Neural-network predictions for materials that may not exist.

ML-DFT-r2SCAN predicts that Cu2In2SeN3 (space group C2) has a F_vib(600 K) of -101 meV/atom. ML-DFT-r2SCAN predicts that CaLaGaO4 (space group R-3) has a F_vib(600 K) of -73 meV/atom. ML-DFT-r2SCAN gives Ca2Ta6C7 (space group C2) a F_vib(600 K) of -50 meV/atom. ML-DFT-r2SCAN predicts that SrNi2As4 (space group Fddd) has a F_vib(600 K) of -165 meV/atom. ML-r²SCAN+rVV10 gives MgGaAlSSe3 (space group P1) a F_vib(600 K) of -136 meV/atom. ML-DFT-r2SCAN predicts that cadmium aluminum sulfide (space group I-4) has a F_vib(600 K) of -105 meV/atom. ML-DFT-r2SCAN predicts that MgLu2O4 (space group P4122) has a F_vib(600 K) of -56 meV/atom. ML-DFT-r2SCAN gives InNi2Ge3SbN8 (space group P-1) a F_vib(600 K) of -26 meV/atom. ML-r²SCAN+rVV10 gives GaO4N2H4Cl3 (space group C2/c) a F_vib(600 K) of 44 meV/atom. ML-DFT-r2SCAN gives YNF8 (space group P21/m) a F_vib(600 K) of -67 meV/atom. ML-DFT-r2SCAN gives NiIn2O4 (space group P4122) a F_vib(600 K) of -56 meV/atom. ML-r²SCAN+U predicts that Ag2GeO2 (space group R-3m) has a F_vib(600 K) of -135 meV/atom. ML-DFT-r2SCAN predicts that Ca5Ir3Mg12 (space group P-62m) has a F_vib(600 K) of -156 meV/atom. ML-r²SCAN+U gives DyMoO3 (space group Pnma) a F_vib(600 K) of -65 meV/atom. ML-DFT-r2SCAN predicts that NiSeO4 (space group I41/a) has a F_vib(600 K) of -31 meV/atom. ML-DFT-r2SCAN predicts that LaNi5Sn4Pd (space group I41md) has a F_vib(600 K) of -188 meV/atom.